Neural-network predictions for known or invented materials.

ML-DFT-r2SCAN predicts that Si–Ti–Sr–O glass (23.8 at.% Si, 8.2 at.% Ti, 2 at.% Sr and 66 at.% O) (remark: a learned potential made the glass) has a predicted E_g (with band tails) of 3.4 eV.
ML-DFT-r2SCAN predicts that Gd1 Nb1 O28 Sn2 V8 in P-1 has a clamped-ion permittivity ε_∞ computed with the r2SCAN functional of 3.8.
ML-HSE06+SOC predicts that In0.75Ga0.25As/In0.8125Ga0.1875As0.625P0.375 on InAs(001) (remark: this method failed a lab check) has a valence band lineup (In0.75Ga0.25As measured from In0.8125Ga0.1875As0.625P0.375) of 0.1 eV.
ML-DFT-r2SCAN gives the Ru(As) alloy at 500 K a Gibbs free energy of grain boundary segregation of -1.0 eV.
ML-DFT-r2SCAN gives the HfO2/crystalline MoNb interface, with 7 interfacial O atoms per nm² (remark: a learned potential made the glass; this method failed a lab check) an effective gate work function φ_m,eff of 4.3 eV.
ML-r2SCAN+rVV10 predicts that Se8 Te13 Y14 in R-3 (evaluated at temperature T = 300 K) has an isotopically pure κ_ph of 1.7 W/(m K).
ML-DFT-r2SCAN predicts that the (110) face of Co1 Ga6 Ru5 V1 Zr3 in Cmcm has a work function of 4.3 eV.
ML-r2SCAN+rVV10 gives monolayer SnS in contact with ZrSiSe an energy per unit area to separate the interface into unrelaxed slabs of 0.3 J m⁻².
ML-r2SCAN+rVV10 gives In6 Sc1 Se12 Y1 in I4/mmm a G of 22 GPa.
ML-DD-RSH-CAM predicts that Al_Mg in Cd1 Mg5 O6 in C2/m (remark: further charges may be stable) has a (+1/0) level relative to the valence band maximum of 6.3 eV.
ML-DFT-r2SCAN predicts that the (100) face of Pt3 Zr5 in I4/mcm has a surface energy σ of 1.8 J m⁻².
ML-DFT-r2SCAN gives PrIrIn in P-62m a formation energy from the elements of -0.7 eV per atom.
ML-r2SCAN with HSE06's shift gives amorphous Si59Ti41 oxide (remark: a learned potential made the glass; this method failed a lab check) a predicted optical gap E_opt from Tauc extrapolation of 4.7 eV.
ML-r2SCAN+rVV10 predicts that the (001) surface of IrZn2Sb in P41212 has a work function of 4.5 eV.
ML-r2SCAN+rVV10 predicts that a Zr(0001) [P63/mmc]/ScAs(100) [Fm-3m] stack (remark: this method failed a lab check) has an interfacial work of separation of 2.5 J m⁻².
ML-DFT-r2SCAN gives amorphous Co-B-P alloy (19 at.% B and 16 at.% P, balance Co) (remark: a learned potential made the glass) a density of 7.7 g/cc.